Estimates from a network trained on simulations for real and hypothetical materials

When melt-quenched amorphous B₀.₈₁Ti₀.₁Zn₀.₀₉O₁.₅₀₅ is calculated with ML-r2SCAN+rVV10 (remark: a learned potential made the glass), the density (d) is 2.3 g/cm^3.
We ran ML-r2SCAN+rVV10 with HSE06 band edges on hexagonal zirconium (0001) on top of orthorhombic Sr₂GeSe₄ (010) (remark: this method failed a lab check) and found that its n-type Schottky barrier is 0.4 eV.